{"formula": "Y6AuZn5", "sg": "Cmmm", "xc": "ML-r2SCAN", "predicted energy gap [eV]": 0.0}
{"formula": "crystalline U3InN4/amorphous ZrO2 interface, interfacial oxygen 7 nm⁻²", "xc": "ML-r2SCAN", "remark": "a learned potential made the glass", "work per unit area to separate the interface without relaxation [J m⁻²]": 4.0}
{"formula": "CsYCdTe3", "sg": "Cmcm", "case": "at 300 K", "xc": "ML-r2SCAN+rVV10", "monoisotopic lattice thermal conductivity [W m⁻¹ K⁻¹]": 1.1}
{"formula": "CuAu(101) on SiC(11−20) (4H structure)", "xc": "ML-r2SCAN+rVV10 with HSE06 band edges", "n-type Schottky barrier height [eV]": 1.7}
{"formula": "Cr4FeMgO8", "sg": "No. 8", "case": "at 300 kelvin", "xc": "ML-r2SCAN+U", "monoisotopic lattice thermal conductivity [W m⁻¹ K⁻¹]": 24}
{"formula": "P2_1/m HfS3 (001) contacted by P6_3/mmc Be (0001)", "xc": "ML-r2SCAN+rVV10 with HSE06 band edges", "remark": "this method failed a lab check", "n-type Schottky barrier height [eV]": 0.4}
{"formula": "SiTi4Al8Zn3", "sg": "Pm-3m", "xc": "ML-PBEsol", "predicted energy gap [eV]": 0.0}
{"formula": "Ag15Na2Sr2", "sg": "No. 166", "xc": "ML-r2SCAN", "ΔHf [eV per atom]": -0.1}
{"formula": "junction between Al0.0625Ga0.9375As0.0625Sb0.9375 and In0.3125Ga0.6875As0.1875Sb0.8125, strained to InAs (001)", "xc": "ML-HSE06+SOC", "remark": "this method failed a lab check", "conduction-band offset (second layer minus the first layer) [eV]": -0.3}
{"formula": "CaY2Hf8Br2O4", "sg": "R3m", "xc": "ML-r2SCAN", "intraband plasma energy at the r2SCAN level [eV]": 1.9}
{"formula": "glassy Si0.87Zr0.13O1.581N0.279", "xc": "ML-r2SCAN", "remark": "a learned potential made the glass", "static dielectric constant ε0": 5.6}
{"formula": "glassy 83Al2O3–17Y2O3 (mol%)", "xc": "ML-r2SCAN+rVV10", "remark": "a learned potential made the glass", "energy of formation ΔEf [eV per atom]": -3.3}
{"formula": "RbCdBr3 (rubidium cadmium bromide)", "sg": "No. 15", "xc": "ML-r2SCAN+rVV10", "effective mass of electrons [m_e]": 0.4}
{"formula": "C22H36N4O12", "sg": "No. 2", "xc": "ML-HSE06", "predicted energy gap [eV]": 4.9}
{"formula": "GeO5SiZn", "sg": "No. 54", "xc": "ML-r2SCAN", "bulk modulus K [GPa]": 134}
{"formula": "CaS (calcium sulphide)", "sg": "No. 225", "case": "(210) surface plane, from the bulk band edges", "xc": "ML-HSE06", "VBM depth below vacuum [eV]": 5.4}
{"formula": "P solute in Mo at 500 K", "xc": "ML-r2SCAN", "segregation free energy at grain boundaries (ΔF_seg) [eV]": -1.8}
{"formula": "Cu2ZnSiS4 (copper zinc silicon sulfide)", "sg": "No. 113", "case": "neutral v_S, S-rich chemical potentials", "xc": "ML-r2SCAN+rVV10", "E_f [eV]": 3.1}
{"formula": "Ge2N4SrZn", "sg": "No. 24", "case": "(010) surface plane", "xc": "ML-r2SCAN", "surface energy per unit area [J m⁻²]": 1.5}
{"formula": "AlBBeO4", "sg": "No. 7", "case": "(010) surface plane", "xc": "ML-r2SCAN", "surface energy per unit area [J m⁻²]": 1.3}
{"formula": "AlNb4Zr", "sg": "No. 12", "xc": "ML-r2SCAN", "ΔHf [eV per atom]": -0.1}
{"formula": "Fm-3m SnF3 (100) contacted by I4/mcm W5Si3 (100), lattice match 2", "xc": "ML-r2SCAN+rVV10 with HSE06 band edges", "remark": "this method failed a lab check", "n-type Schottky barrier height [eV]": 1.1}
{"formula": "CrGe2S", "sg": "No. 65", "case": "(151) surface plane", "xc": "ML-r2SCAN", "work function [eV]": 4.6}
{"formula": "amorphous B0.8Hf0.2O1.37N0.15 on Si", "xc": "ML-r2SCAN with hybrid band edges", "remark": "a learned potential made the glass; this method failed a lab check", "electron tunneling barrier [eV]": 2.6}